{"formula": "amorphous As35Si12Se45Te8", "xc": "ML-r2SCAN+D3", "remark": "a learned potential made the glass", "formation energy [eV/atom]": -0.11}
{"formula": "thallium fluoride (100) on a germanium(100) substrate", "xc": "ML-r2SCAN+rVV10 with HSE06 band edges", "valence offset (film less substrate) [eV]": -2.41}
{"formula": "PdCu3(110)/Bi2Te2S(0001)", "xc": "ML-r2SCAN+rVV10 with HSE06 band edges", "remark": "this method failed a lab check", "electron barrier [eV]": -0.67}
{"formula": "amorphous Ge17Sb10Se73", "xc": "ML-r2SCAN+D3", "remark": "a learned potential made the glass", "estimated gap without tail states [eV]": 1.61}
{"formula": "MgSb2F12", "sg": "P-1, #2", "case": "(211) surface plane, from the bulk band edges", "xc": "ML-r2SCAN+rVV10", "ionization potential [eV]": 11.36}
{"formula": "Na2Ga2TeS6", "sg": "C2/m", "xc": "ML-r2SCAN", "hole mass [m_e]": 1.25}
{"formula": "CaMgRh2O5", "sg": "Cmcm", "case": "(001) surface", "xc": "ML-r2SCAN+D4", "ionization potential [eV]": 3.37}
{"formula": "Hf0.6Si0.4O1.71N0.19/gallium arsenide stack", "xc": "ML-r2SCAN with hybrid band edges", "remark": "a learned potential made the glass; this method failed a lab check", "electron barrier [eV]": 2.43}
{"formula": "non-crystalline Ta-Ca-O (cation ratio Ta:Ca = 63:37)", "xc": "ML-r2SCAN+rVV10", "remark": "a learned potential made the glass", "Young's modulus [GPa]": 82}
{"formula": "TiAlSe3", "sg": "Cmc2_1, #36", "case": "(100) surface plane", "xc": "ML-RPBE", "adsorption energy of N by RPBE [eV]": 0.87}
{"formula": "Zn12CdMg3S16", "sg": "I-43m, #217", "case": "Ir(Cd) center", "xc": "an ML model of the study of a defect (r2SCAN, against HSE06's band edges, with one trapped carrier's self-interaction removed)", "remark": "further charges may be stable", "defect's formation energy in mid-gap, under the growth that favours it [eV]": 1.46}
{"formula": "TaIn/alumina interface", "xc": "ML-r2SCAN", "remark": "a learned potential made the glass; this method failed a lab check", "effective work function [eV]": 4.17}